formula  symmetry  method  remark  result
SnSe2(0001)/AlAs(111)B heterostructure  -  ML-r2SCAN+rVV10 with HSE06 band edges  -  VBO (SnSe2 − AlAs) -0.54 eV
SrY6HfN8  Fm-3m  ML-r2SCAN, without spin-orbit coupling, averaged at 300 K, over all directions  -  avg. m_h* 0.52 m₀
(106) Sr2Mg2In2P3 surface  I-4m2  ML-RPBE  -  adsorption energy of atomic sulfur at the GGA-RPBE level -1.35 eV
ZnCaO2  I4/m  ML-DFT (r2SCAN)  -  static dielectric constant κ 11.7
LiZn2PS  R3m  ML-DFT (r2SCAN)  -  ion-clamped dielectric constant (r²SCAN) 6.97
Zn(0001)/CaF2(111) stack, fit 3  -  ML-r2SCAN+rVV10 with HSE06 band edges  this method failed a lab check  n-type SBH 3.42 eV
WCrSi4  P6_422  ML-DFT (r2SCAN)  -  rigidity modulus 173 GPa
Hf0.91Lu0.09O1.422N0.355 glass  -  ML-r2SCAN+rVV10  a learned potential made the glass  E-modulus 155 GPa
Ti alloyed with Mg (T = 800 K)  -  ML-DFT (r2SCAN)  -  free energy of grain boundary segregation -0.17 eV
Nb0.55Mg0.19Al0.16Sr0.1O0.874N0.687 glass  -  ML-r2SCAN+rVV10  a learned potential made the glass  volumetric mass density 4.62 g/cm^3
CsInH4  Pnma  ML-DFT (r2SCAN)  -  high-frequency dielectric constant 2.68
CaMnAl2B2W2O12  P-1  ML-hybrid DFT (HSE06)  -  high-frequency dielectric constant 4.04
amorphous Ge28As21S17Se34  -  ML-r2SCAN+D3  a learned potential made the glass  formation energy -0.11 eV/atom
Cu(111)–ML WSe2 interface  -  ML-r2SCAN+rVV10  -  ideal work of separation (unrelaxed) 0.78 J m⁻²
Y3Co on amorphous HfSiO4  -  ML-DFT (r2SCAN)  a learned potential made the glass; this method failed a lab check  eWF 3.70 eV
amorphous Al47B23Si21Pt9 oxide  -  ML-r2SCAN+rVV10  a learned potential made the glass  volumetric mass density 3.09 g/cm^3